monoclinic CaCrTeO6 (C2), (10-1) face by ML-r2SCAN meta-GGA → ionization potential 6.00 eV
Sr0.5Pb0.5TiO3/Sr0.5Pb0.5Sn0.5Ti0.5O3 on K0.5Ag0.5NbO3(001) by an ML model of a dielectric-dependent hybrid with spin–orbit coupling (remark: this method failed a lab check) → hole barrier from the first layer into the second 0.22 eV
monoclinic Na5(PO4)2(P2O7)2 (P21/c) by ML-HSE06 hybrid DFT → estimated band gap 1.17 eV
GaF3 (10-14) [R-3c]/AlSb (100) [F-43m] interface by ML-r²SCAN+rVV10 with HSE06 band edges → valence offset (film less substrate) -6.20 eV
GaPSb (Sb fraction 0.75)/In0.375Al0.625As0.5Sb0.5 heterostructure, strained to InAs (110) by ML-HSE06 with spin–orbit coupling (remark: this method failed a lab check) → hole barrier from the first layer into the second 0.44 eV
rhombohedral LaAl3Ge3 (R-3), (11-23) face by ML-r2SCAN meta-GGA → work function 3.88 eV
Mg3N2 (R3m), N on Mg's site, in the growth that favours it most by ML-r²SCAN with HSE06 band edges (remark: further charges may be stable) → formation energy with Fermi level in mid gap 4.96 eV
Rb4SrP6O18 (Pcca) by ML-r2SCAN meta-GGA → hole mass 25.2 m_e
ScSn2/Si (111) contact, with interfacial Mo by ML-r²SCAN with HSE06 band edges (remark: this method failed a lab check) → electron barrier 0.30 eV
trigonal Y2Ti3Be2B8N2 (P-3m1) by ML-DFT (PBEsol) → shear modulus 211 GPa
stack of two VS2Br2 monolayers by ML-r²SCAN+rVV10 (remark: this method failed a lab check) → work of separation 0.220 J/m²
ReB2/GaAs (100) contact by ML-r²SCAN with HSE06 band edges (remark: this method failed a lab check) → electron barrier 0.63 eV